# Output of a DFT surrogate for known or invented materials

We ran ML-r²SCAN on SnZnIrRh in I$\bar{4}$m2, #119 and found that its volume-normalised absorption cross-section of a small spherical particle in water over 400–700 nm is 17.6 μm²/μm³.
When Ir$_{5}$Ba$_{2}$Si$_{4}$ in Fmmm, #69 is calculated with ML-r²SCAN, the volume-normalised absorption cross-section of a small spherical particle in water over 400–700 nm is 19.0 μm²/μm³.
When Ag$_{17}$CuGaZn$_{3}$Y$_{18}$ in R$\bar{3}$m, #166 is calculated with ML-r²SCAN, the volume-normalised absorption cross-section of a small spherical particle in water over 400–700 nm is 28.3 μm²/μm³.
We ran ML-r²SCAN on Y$_{3}$CSb in Pm$\bar{3}$m, #221 and found that its volume-normalised absorption cross-section of a small spherical particle in water over 400–700 nm is 17.6 μm²/μm³.
When PtRu$_{4}$Pd$_{3}$Sc$_{4}$Mg$_{4}$ in R$\bar{3}$m, #166 is calculated with ML-r²SCAN, the volume-normalised absorption cross-section of a small spherical particle in water over 400–700 nm is 20.0 μm²/μm³.
When ZnTi$_{2}$ in Cmcm, #63 is calculated with ML-r²SCAN, the volume-normalised absorption cross-section of a small spherical particle in water over 400–700 nm is 13.4 μm²/μm³.
When ZnPt$_{7}$ in Fm$\bar{3}$m, #225 is calculated with ML-r²SCAN, the volume-normalised absorption cross-section of a small spherical particle in water over 400–700 nm is 14.5 μm²/μm³.
We ran ML-r²SCAN on MgSiCo$_{2}$ in P4/mmm, #123 and found that its volume-normalised absorption cross-section of a small spherical particle in water over 400–700 nm is 19.0 μm²/μm³.
We ran ML-r²SCAN on Zr$_{3}$HfCN$_{3}$ in Pm$\bar{3}$m, #221 and found that its volume-normalised absorption cross-section of a small spherical particle in water over 400–700 nm is 49.9 μm²/μm³.
We ran ML-r²SCAN on Li6Cu5AgIr4Rh6 in Imm2 and found that its volume-normalised absorption cross-section of a small spherical particle in water over 400–700 nm is 13.6 μm²/μm³.
We ran ML-r²SCAN on Pt9AuAl2 in P4/mmm and found that its volume-normalised absorption cross-section of a small spherical particle in water over 400–700 nm is 13.1 μm²/μm³.
When TaIr2 in Cmmm is calculated with ML-r²SCAN, the volume-normalised absorption cross-section of a small spherical particle in water over 400–700 nm is 6.75 μm²/μm³.
We ran ML-r²SCAN on Sn$_{3}$Tl$_{2}$MgCa$_{2}$ in Cm, #8 and found that its volume-normalised absorption cross-section of a small spherical particle in water over 400–700 nm is 12.5 μm²/μm³.
We ran ML-r²SCAN on Ba2GaAg5 in Cmcm and found that its volume-normalised absorption cross-section of a small spherical particle in water over 400–700 nm is 32.5 μm²/μm³.
We ran ML-r²SCAN on Au$_{4}$Mg$_{3}$Ta in C2/m, #12 and found that its volume-normalised absorption cross-section of a small spherical particle in water over 400–700 nm is 17.0 μm²/μm³.
When Mg$_{2}$AuAg$_{5}$ in Pbam, #55 is calculated with ML-r²SCAN, the volume-normalised absorption cross-section of a small spherical particle in water over 400–700 nm is 31.9 μm²/μm³.
We ran ML-r²SCAN on AlScB$_{4}$ in Cmmm, #65 and found that its volume-normalised absorption cross-section of a small spherical particle in water over 400–700 nm is 16.0 μm²/μm³.
When Ga$_{2}$Mg$_{3}$Y$_{4}$ in C2/m, #12 is calculated with ML-r²SCAN, the volume-normalised absorption cross-section of a small spherical particle in water over 400–700 nm is 18.3 μm²/μm³.
We ran ML-r²SCAN on PdCrZr$_{2}$ in P4/mmm, #123 and found that its volume-normalised absorption cross-section of a small spherical particle in water over 400–700 nm is 14.5 μm²/μm³.
We ran ML-r²SCAN on Sr2SiP in Cmcm and found that its volume-normalised absorption cross-section of a small spherical particle in water over 400–700 nm is 10.0 μm²/μm³.
When ScAg4Cu in C2/m is calculated with ML-r²SCAN, the volume-normalised absorption cross-section of a small spherical particle in water over 400–700 nm is 20.1 μm²/μm³.
We ran ML-r²SCAN on ZrMgSc in I4mm, #107 and found that its volume-normalised absorption cross-section of a small spherical particle in water over 400–700 nm is 16.7 μm²/μm³.
We ran ML-r2SCAN+rVV10 on Tm$_{5}$Te$_{8}$ in C2/m, #12 and found that its volume-normalised absorption cross-section of a small spherical particle in water over 400–700 nm is 5.70 μm²/μm³.
We ran ML-r²SCAN on Sn$_{4}$AlPt$_{2}$ in Amm2, #38 and found that its volume-normalised absorption cross-section of a small spherical particle in water over 400–700 nm is 11.4 μm²/μm³.
When Ru$_{2}$Ta$_{2}$Sc in Cmcm, #63 is calculated with ML-r²SCAN, the volume-normalised absorption cross-section of a small spherical particle in water over 400–700 nm is 9.1 μm²/μm³.
We ran ML-r2SCAN+rVV10 on Ge4As3Se in Cmmm and found that its volume-normalised absorption cross-section of a small spherical particle in water over 400–700 nm is 7.55 μm²/μm³.
When Ir$_{4}$PdY$_{2}$B$_{4}$ in Fmmm, #69 is calculated with ML-r²SCAN, the volume-normalised absorption cross-section of a small spherical particle in water over 400–700 nm is 14.7 μm²/μm³.
When Zn$_{8}$AgNi$_{2}$ in C2/m, #12 is calculated with ML-r²SCAN, the volume-normalised absorption cross-section of a small spherical particle in water over 400–700 nm is 14.0 μm²/μm³.
When Pd$_{3}$Al$_{2}$Th$_{5}$ in Pbcn, #60 is calculated with ML-r²SCAN, the volume-normalised absorption cross-section of a small spherical particle in water over 400–700 nm is 16.6 μm²/μm³.
We ran ML-r²SCAN on AlOs$_{2}$Mg$_{2}$ in Immm, #71 and found that its volume-normalised absorption cross-section of a small spherical particle in water over 400–700 nm is 15.0 μm²/μm³.
When In$_{2}$Au$_{8}$Mg in Immm, #71 is calculated with ML-r²SCAN, the volume-normalised absorption cross-section of a small spherical particle in water over 400–700 nm is 20.6 μm²/μm³.
When Y4CdTeAu2 in P2/m is calculated with ML-r2SCAN+rVV10, the volume-normalised absorption cross-section of a small spherical particle in water over 400–700 nm is 22.9 μm²/μm³.